Calculated results with some random noise added

1. hafnium zirconium oxide (HfZrO4) [Pc, #7], titanium-carbon pair (Ti_{Hf}–C_{O}), compositionally ordered alloy: approximate HSE06 hybrid DFT transition level ε(2+/2-) measured from the VBM 3.79 eV
2. aluminum nitride (AlN), zinc-lithium pair (Zn_{Al}–Li_{Al}): approximate HSE06 hybrid DFT binding energy of the complex (energy cost of separating the pair) for Li_{Al}^0 + Zn_{Al}^0 → (Li_{Al}-Zn_{Al})^0 0.29 eV
3. monoclinic HfO2, lithium-nitrogen pair (Li_{i}–N_{O}): approximate HSE06 hybrid DFT (remark: N_O–Li_i(+5) may not be converged) transition level ε(5+/3+) measured from the VBM 1.37 eV
4. α-SnO [P4/nmm], N on O's site next to Y on Sn's site: approximate HSE06 hybrid DFT (remark: N_O–Y_Sn(0) has rearranged away from the named sites) binding energy of the complex (energy cost of separating the pair) for neutral defects 0.32 eV
5. 4H-SiC, oxygen-nitrogen pair (O_{i}–N_{i}): approximate HSE06 hybrid DFT (remark: N_i–O_i can rearrange into a lower defect; N_i can rearrange into a lower defect) binding energy of the complex (energy cost of separating the pair) for N_{i}^+ + O_{i}^+ → (N_{i}-O_{i})^2+ 2.05 eV
6. aluminum arsenide (AlAs), germanium hopping between interstitial positions, q = 0: approximate r2SCAN meta-GGA energy barrier for three-dimensional migration 1.07 eV
7. gallium nitride (GaN), aluminum hopping between interstitial positions, q = +1: approximate HSE06 hybrid DFT migration barrier in the (0 0 1) plane 1.35 eV
8. scandium oxide (Sc2O3) [Ia-3, #206], hydrogen hopping between interstitial positions, bixbyite, q = -1: approximate HSE06 hybrid DFT energy barrier for three-dimensional migration 1.24 eV
9. zinc selenide (ZnSe), aluminum-aluminum pair (Al_{Zn}–Al_{Zn}): approximate HSE06 hybrid DFT (remark: at or just beyond a band edge in HSE06) transition level ε(2+/0) measured from the VBM 2.82 eV
10. cadmium telluride (CdTe), hydrogen-gallium pair (H_{i}–Ga_{Cd}): approximate HSE06 hybrid DFT binding energy of the complex (energy cost of separating the pair) for neutral defects 1.5 eV
11. yttrium oxide (Y2O3) [Ia-3, #206], hydrogen hopping between interstitial positions, bixbyite, q = +1: approximate r2SCAN meta-GGA energy barrier for three-dimensional migration 1 eV
12. bixbyite In2O3 [Ia-3], F on O's site next to F on O's site: approximate HSE06 hybrid DFT binding energy of the complex (energy cost of separating the pair) for neutral defects -0.31 eV
13. zinc oxide (ZnO), nitrogen-silver pair (N_{O}–Ag_{Zn}): approximate HSE06 hybrid DFT binding energy of the complex (energy cost of separating the pair) for Ag_{Zn}^0 + N_{O}^0 → (Ag_{Zn}-N_{O})^0 0.95 eV
14. β-Ga2O3, hafnium-calcium pair (Hf_{Ga}–Ca_{Ga}): approximate HSE06 hybrid DFT binding energy of the complex (energy cost of separating the pair) for Fermi level at the host's own trapped hole's level 0.36 eV
15. GeO2 [P3121, #152], zirconium hopping between interstitial positions, α-quartz, q = +2: approximate r2SCAN meta-GGA (remark: At the highest saddle the closed shell isn't the lowest electronic state) migration energy barrier along the [0 0 1] direction 2.5 eV
16. m-ZrO2, oxygen-germanium pair (O_{i}–Ge_{Zr}): approximate HSE06 hybrid DFT binding energy of the complex (energy cost of separating the pair) for Ge_{Zr}^2- + O_{i}^2- → (Ge_{Zr}-O_{i})^4- -0.68 eV
17. zinc-blende SiGe [F-43m, #216], vacancy-tin pair (V_{Ge}–Sn_{Ge}), compositionally ordered alloy: approximate HSE06 hybrid DFT (remark: Sn_Ge–v_Ge(-1) can rearrange into a lower defect; Sn_Ge–v_Ge(-2) can rearrange into a lower defect) transition level ε(-/2-) measured down from the CBM 0.04 eV
18. alpha-Al2O3, hydrogen-calcium pair (H_{i}–Ca_{Al}): approximate HSE06 hybrid DFT binding energy of the complex (energy cost of separating the pair) for EF at the VBM -0.12 eV
19. Rh [Fm-3m], Au migration by the vacancy mechanism, fcc, on Rh's site, paired with a vacancy of Rh: approximate r2SCAN meta-GGA energy barrier for three-dimensional migration 2.21 eV
20. β-Si3N4, hydrogen-titanium pair (H_{i}–Ti_{Si}): approximate HSE06 hybrid DFT binding energy of the complex (energy cost of separating the pair) for Ti_{Si}^- + H_{i}^- → (Ti_{Si}-H_{i})^2- 0.23 eV
21. W, fluorine hopping between interstitial positions: approximate r2SCAN meta-GGA energy barrier for three-dimensional migration 0.62 eV
22. InGaZnO4 [P2/m], Mn migration by the interstitial mechanism, ordered crystalline, charge +3, unpaired electrons: 4: approximate HSE06 hybrid DFT (remark: In r2SCAN a form with the displaced host atom further from the guest, or the host further rearranged, lies up to 0.1 eV below the lowest compact form) migration energy barrier along the [0 1 0] direction 1.18 eV
23. lanthanum oxide (La2O3) [P-3m1, #164], potassium hopping between interstitial positions, hexagonal, q = +1: approximate r2SCAN meta-GGA migration barrier in the (0 0 1) plane 0.9 eV
24. h-BN [P63/mmc], Be on B's site next to N on B's site: approximate HSE06 hybrid DFT binding energy of the complex (energy cost of separating the pair) for Be_{B}^- + N_{B}^0 → (Be_{B}-N_{B})^- 0.01 eV
25. Ag, diffusion of the Ga_{Ag}-V_{Ag} complex: approximate r2SCAN meta-GGA energy barrier for three-dimensional migration 0.4 eV
26. lithium tantalum oxide (LiTaO3) [R3c, #161], platinum hopping between interstitial positions, rhombohedral, q = 0: approximate HSE06 hybrid DFT migration energy barrier along the [2 1 1] direction 0.45 eV
27. zircon-type HfSiO4, lanthanum-fluorine pair (La_{Hf}–F_{O}): approximate HSE06 hybrid DFT (remark: the host may rearrange around F_O–La_Hf(-2)) transition level ε(0/2-) measured from the VBM 6.15 eV
28. α-quartz SiO2, carbon-carbon pair (C_{O}–C_{O}): approximate HSE06 hybrid DFT (remark: the host may rearrange around C_O–C_O(+2)) transition level ε(2+/0) measured down from the CBM 5.72 eV
29. gallium antimonide (GaSb), zirconium hopping between interstitial positions, q = +2, unpaired electrons: 2: approximate r2SCAN meta-GGA (remark: If the spin changes on the way, to 0 unpaired electrons, the barrier in r2SCAN could be as low as 1.59 eV) energy barrier for three-dimensional migration 1.64 eV
30. molybdenum sulfide (MoS2) [P63/mmc, #194], bromine hopping between interstitial positions, bulk 2H, q = +1: approximate HSE06 hybrid DFT (remark: The test that the top is a first-order saddle didn't settle) migration barrier in the (0 0 1) plane 0.04 eV
31. gallium phosphide (GaP), vacancy-nitrogen pair (V_{Ga}–N_{P}): approximate HSE06 hybrid DFT (remark: N_P–v_Ga can rearrange into a lower defect; v_Ga can rearrange into a lower defect) binding energy of the complex (energy cost of separating the pair) for N_{P}^0 + V_{Ga}^2- → (N_{P}-V_{Ga})^2- 0.12 eV
32. Ge, oxygen-sulfur pair (O_{i}–S_{Ge}): approximate HSE06 hybrid DFT binding energy of the complex (energy cost of separating the pair) for S_{Ge}^2+ + O_{i}^0 → (S_{Ge}-O_{i})^2+ 0.32 eV